These calculated values have been blurred a little, so none is exact

4H-silicon carbide, gallium incorporated on the silicon sublattice next to chlorine incorporated on the carbon sublattice; approximate HSE06; binding energy (positive if they attract) (Fermi level at the conduction band's bottom): 0.69 eV
AlN (aluminum nitride), magnesium incorporated on the aluminum sublattice next to lithium incorporated on the aluminum sublattice; approximate HSE06; binding energy (positive if they attract) (Li_Al(0) + Mg_Al(-1) → Li_Al–Mg_Al(-1)): 0.39 eV
bixbyite In2O3 in Ia-3, Mo on In's site next to interstitial F; approximate HSE06 (remark: F_i can rearrange into a lower defect); binding energy (positive if they attract) (between neutral defects): 2.42 eV
zinc-blende GaAs in F-43m, Si on Ga's site next to Sn on Ga's site; approximate HSE06; binding energy (positive if they attract) (Fermi level at the valence band's top): -0.69 eV
GaN (gallium(III) nitride), tin incorporated on the gallium sublattice next to sulfur incorporated on the nitrogen sublattice; approximate HSE06; binding energy (positive if they attract) (Fermi level at mid-gap): -0.39 eV
wurtzite ZnO in P63mc, Ag on Zn's site next to Mg on Zn's site; approximate HSE06; binding energy (positive if they attract) (Ag_Zn(0) + Mg_Zn(0) → Ag_Zn–Mg_Zn(0)): -0.2 eV
CaF$_{2}$ (calcium fluoride) in Fm-3m, No. 225, interstitial hydrogen next to a calcium monovacancy; approximate HSE06 (remark: the host may rearrange around v_Ca–H_i(+1); the host may rearrange around v_Ca(0)); binding energy (positive if they attract) (v_Ca(0) + H_i(+1) → v_Ca–H_i(+1)): 1.36 eV
h-boron nitride in P6$_{3}$/mmc, No. 194, beryllium incorporated on the boron sublattice next to antisite boron on the nitrogen sublattice; approximate HSE06; binding energy (positive if they attract) (B_N(0) + Be_B(0) → B_N–Be_B(0)): 1.68 eV
Si (silicon), substitutional gold dopant next to a substitutional aluminum dopant; approximate HSE06; binding energy (positive if they attract) (between neutral defects): 1.39 eV
rutile germania in P4$_{2}$/mnm, No. 136, aluminum incorporated on the germanium sublattice next to aluminum incorporated on the germanium sublattice; approximate HSE06; binding energy (positive if they attract) (Al_Ge(-1) + Al_Ge(-1) → Al_Ge–Al_Ge(-2)): -0.2 eV
2H-molybdenum disulphide, sulfur monovacancy next to phosphorus incorporated on the sulfur sublattice; approximate HSE06; binding energy (positive if they attract) (P_S(-1) + v_S(0) + h⁺ → P_S–v_S(0)): -0.16 eV
m-zirconium dioxide, yttrium incorporated on the zirconium sublattice next to lanthanum incorporated on the zirconium sublattice; approximate HSE06; binding energy (positive if they attract) (La_Zr(0) + Y_Zr(0) → La_Zr–Y_Zr(0)): 1 eV
HfSiO4 in I41/amd, Y on Hf's site next to a vacancy of O; approximate HSE06 (remark: some electrons of v_O(-3) may be the host's own); binding energy (positive if they attract) (Fermi level at the conduction band's bottom): -1.37 eV
ZnSe (zinc(II) selenide), lithium incorporated on the zinc sublattice next to indium incorporated on the zinc sublattice; approximate HSE06; binding energy (positive if they attract) (Fermi level at mid-gap): -0.03 eV
C in Fd-3m, As on C's site next to S on C's site; approximate HSE06 (remark: As_C–S_C(-1) has rearranged away from the named sites; the host may rearrange around As_C–S_C(-1)); binding energy (positive if they attract) (Fermi level at the conduction band's bottom): 4.87 eV
monoclinic gallium(III) oxide, zinc incorporated on the gallium sublattice next to lithium incorporated on the gallium sublattice; approximate HSE06; binding energy (positive if they attract) (Li_Ga(-2) + Zn_Ga(-1) → Li_Ga–Zn_Ga(-3)): -0.77 eV
baddeleyite-type hafnia, carbon incorporated on the oxygen sublattice next to carbon incorporated on the oxygen sublattice; approximate HSE06 (remark: a level of C_O–C_O may be missing); binding energy (positive if they attract) (C_O(-2) + C_O(-2) → C_O–C_O(-4)): -0.91 eV
cubic scandia in Ia-3, No. 206, interstitial hydrogen next to zirconium incorporated on the scandium sublattice; approximate HSE06; binding energy (positive if they attract) (between neutral defects): 3.89 eV
θ-Al2O3 in C2/m, Ga on Al's site next to a vacancy of Al; approximate HSE06; binding energy (positive if they attract) (Ga_Al(0) + v_Al(-1) → Ga_Al–v_Al(-1)): -0.12 eV
β-silicon nitride in P6$_{3}$/m, No. 176, interstitial oxygen next to carbon incorporated on the silicon sublattice; approximate HSE06 (remark: C_Si–O_i(+2) can rearrange into a lower defect; C_Si–O_i can rearrange into a lower defect; the host may rearrange around C_Si–O_i(+2)); binding energy (positive if they attract) (C_Si(+1) + O_i(+1) → C_Si–O_i(+2)): 1.43 eV
hexagonal La2O3 in P-3m1, Si on La's site next to interstitial O; approximate HSE06; binding energy (positive if they attract) (Si_La(+1) + O_i(-2) → Si_La–O_i(-1)): 0.94 eV
zinc-blende Si$_{0.5}$Ge$_{0.5}$ in F-43m, No. 216, germanium monovacancy next to arsenic incorporated on the silicon sublattice, atomically ordered alloy; approximate HSE06 (remark: As_Si–v_Ge(0) can rearrange into a lower defect; v_Ge(0) can rearrange into a lower defect); binding energy (positive if they attract) (Fermi level at the valence band's top): 0.33 eV
ordered Hf$_{0.5}$Zr$_{0.5}$O$_{2}$ in Pc, No. 7, yttrium incorporated on the hafnium sublattice next to yttrium incorporated on the hafnium sublattice, atomically ordered alloy; approximate HSE06; binding energy (positive if they attract) (Y_Hf(0) + Y_Hf(0) → Y_Hf–Y_Hf(0)): 0.18 eV